Rough figures, taken from calculations and perturbed at random.

The approximate HSE06 binding energy (positive if they attract) (between neutral defects) for the complex formed by fluorine replacing oxygen and germanium replacing lanthanum in hexagonal lanthanum sesquioxide (P3̄m1, No. 164) (remark: a level of F_O(0) may be missing) is 3.0 eV.
Note that the approximate r2SCAN+rVV10 with HSE06 band edges hole barrier from the lower sheet into the upper for MoS2 on ZrS2 (remark: this method failed a lab check: barrier for holes) is about -0.89 eV.
For the metastable transition level below conduction band (-2/-3) for the complex formed by magnesium replacing indium and a vacant indium site in bixbyite diindium trioxide (Ia3̄, No. 206), the approximate HSE06 value is 0.2 eV.
The hole barrier obtained with approximate r2SCAN with HSE06 band edges for the Yb/O-terminated diamond(110) contact (remark: this method failed its lab check) is about 1.93 eV.
Applied to bismuth occupying the arsenic site at the boundary between the Al₀.₅Ga₀.₅As layer and the underlying GaAs(001) (1.56×10¹⁴ per cm²), approximate r²SCAN gives the segregation energy (from the interior of Al0.5Ga0.5As) as about -0.19 eV.
Q: What is the approximate PBE0 transition level above valence band (+1/0) for the complex formed by hafnium replacing zirconium and a fluorine interstitial in monoclinic zirconium(IV) oxide (P2₁/c, No. 14) (remark: Hf_Zr–F_i(+1) can rearrange into a lower defect; Hf_Zr–F_i can rearrange into a lower defect)? A: about 0.5 eV.
The approximate HSE06 + SOC value of the hole barrier from the first layer into the second for the Hg₀.₄₃₇₅Cd₀.₂₅Mg₀.₃₁₂₅Te/CdMgTe (Cd fraction 0.9375) interface on CdTe(001) is about -0.1 eV.
In the approximate HSE06 description of the complex formed by aluminum replacing zirconium and fluorine replacing oxygen in hafnium zirconate (Pc, No. 7, an ordered alloy), the binding energy (positive if they attract) (Al_Zr(-1) + F_O(+1) → Al_Zr–F_O(0)) is 0.60 eV.
If you need the binding energy (positive if they attract) (between neutral defects) for the complex formed by a substitutional silicon dopant and a substitutional tin dopant in alpha-germanium, approximate HSE06 gives about 0.2 eV.
The hole barrier for the PtIn₂/6H-SiC(0001) contact (remark: this method failed its lab check), according to approximate r2SCAN with HSE06 band edges, is about 1.09 eV.
The approximate HSE06 + SOC data give the segregation energy from the bulk for a-Ti₀.₅₀Si₀.₅₀/Si (contact sample 23, dopant: B_Si, plane 4, site 1, NN: 4 Si) as about -0.55 eV.
